double-layer PdTeS by ML-r²SCAN+rVV10 (remark: this method failed a lab check) -> W_sep 0.546 J/m^2
MgS [F-43m], interstitial Al by ML-hybrid DFT (HSE06) (remark: further charges may be stable) -> transition level ε(+/0) measured from the VBM 4.08 eV
Mn4ZnCuP12C12 [P-421c] by ML-DFT (r2SCAN) -> hole effective mass m_p* 3.5 m₀
junction between InGaAs (In fraction 0.5) and Cd0.4375Mg0.5625S0.375Se0.625, coherently strained to (001)-oriented In0.125Ga0.875As by ML-HSE06+SOC (remark: this method failed a lab check) -> conduction band offset (Cd0.4375Mg0.5625S0.375Se0.625 relative to In0.5Ga0.5As) 0.36 eV